Machine-learning estimates, not calculations

## Ta2Si(112)/TaN(11-20) (P-6m2) junction
ML-r2SCAN+rVV10 results
work of interfacial separation: 5.12 J/m²

## FeRh(111)/TiN(100) junction
ML-r2SCAN+rVV10 results
work of interfacial separation: 2.27 J/m²

## MgAu(110)/TaN(10-10) (P-62m) junction
ML-r2SCAN+rVV10 results
work of interfacial separation: 2.74 J/m²

## TaN(10-10) (P-62m)/CaHBr(001) junction
ML-r2SCAN+rVV10 results
remark: this method failed a lab check: work of separation
work of interfacial separation: 0.44 J/m²

## YCu5(10-10)/ThN(100) junction
ML-r2SCAN+rVV10 results
work of interfacial separation: 2.31 J/m²

## NbAs(001)/TlInTe2(110) junction
ML-r2SCAN+rVV10 results
remark: this method failed a lab check: work of separation
work of interfacial separation: 2.44 J/m²

## Y3Ge4(001)/TaC(100) junction
ML-r2SCAN+rVV10 results
work of interfacial separation: 1.55 J/m²

## HfTe2(0001)/Cu2GeSe3(010) junction
ML-r2SCAN+rVV10 results
remark: this method failed a lab check: work of separation
work of interfacial separation: 0.24 J/m²

## Mo3Te4(01-12)/FeNi3(110) junction
ML-r2SCAN+rVV10 results
work of interfacial separation: 2.12 J/m²

## TiAl-terminated antiperovskite-structured Ti3AlN(001)/Ir(001) interface
ML-r2SCAN+rVV10 results
remark: this method has passed no lab check, and failed one on pairs that react
work of separation (WoS): 5.56 J/m²

## CaO(100)/SrZnF4(101) junction
ML-r2SCAN+rVV10 results
work of interfacial separation: 1.01 J/m²

## RbBr(100)/ScAlCO(01-12) junction
ML-r2SCAN+rVV10 results
work of interfacial separation: 0.32 J/m²

## P63mc Ru7B3(0001) on R-3m Y2C(0001)
ML-r2SCAN+rVV10 results
work of interfacial separation: 3.95 J/m²

## Fe(110)/ThIr5(0001) junction
ML-r2SCAN+rVV10 results
work of interfacial separation: 5.06 J/m²

## HoHg(110)/YPt2(111) junction
ML-r2SCAN+rVV10 results
work of interfacial separation: 3.02 J/m²

## In(101)/AgAlSe2(101) junction
ML-r2SCAN+rVV10 results
remark: this method failed a lab check: work of separation
work of interfacial separation: 0.8 J/m²

## HfTe2(0001)/BAs(111)B junction
ML-r2SCAN+rVV10 results
remark: this method failed a lab check: work of separation
work of interfacial separation: 0.33 J/m²

## Ca(001) on NiGe(011) (MnP structure)
ML-r2SCAN+rVV10 results
remark: this method has passed no lab check, and failed one on pairs that react
work of separation (WoS): 2.26 J/m²

## Y5Si3(10-10)/Ru2B3(10-10) junction
ML-r2SCAN+rVV10 results
work of interfacial separation: 3.74 J/m²

## R-3c Ni3C(01-12) on Cmcm VB(010)
ML-r2SCAN+rVV10 results
work of interfacial separation: 5.19 J/m²

## TmIn3(110)/TiW(110) [bcc (110)] junction
ML-r2SCAN+rVV10 results
work of interfacial separation: 2.96 J/m²

## TbN(100)/Ag2ZnSnS4(001) junction
ML-r2SCAN+rVV10 results
work of interfacial separation: 1.01 J/m²

## SrTiO3(110)/AgScO2(01-12) junction
ML-r2SCAN+rVV10 results
work of interfacial separation: 1.3 J/m²

## Fm-3m NdSe(100) on Fm-3m KBr(100)
ML-r2SCAN+rVV10 results
remark: this method failed a lab check: work of separation
work of interfacial separation: 0.31 J/m²

## FeNi3(100)/UO2F2(0001) junction
ML-r2SCAN+rVV10 results
remark: this method failed a lab check: work of separation
work of interfacial separation: 1.3 J/m²

## TiGe2(111)/Ta2AlC(0001) junction
ML-r2SCAN+rVV10 results
work of interfacial separation: 3.91 J/m²

## cubic ZrO2(111)/RbHoS2(0001) junction
ML-r2SCAN+rVV10 results
work of interfacial separation: 0.19 J/m²

## La2BiO2(101)/ZnO(11-20) junction
ML-r2SCAN+rVV10 results
remark: this method failed a lab check: work of separation
work of interfacial separation: 1.32 J/m²

## I4/m Nb5Se4(110) on Pm-3m ZrIr3(100)
ML-r2SCAN+rVV10 results
work of interfacial separation: 2.77 J/m²

## R-3m B6O(01-12) on I4/mcm Ba3SiO5(001)
ML-r2SCAN+rVV10 results
work of interfacial separation: 1.71 J/m²

## AuZn(100)/B6As(01-12) junction
ML-r2SCAN+rVV10 results
remark: this method failed a lab check: work of separation
work of interfacial separation: 2.46 J/m²

## NbIr3(110)/AlAs(110) junction
ML-r2SCAN+rVV10 results
remark: this method failed a lab check: work of separation
work of interfacial separation: 3.74 J/m²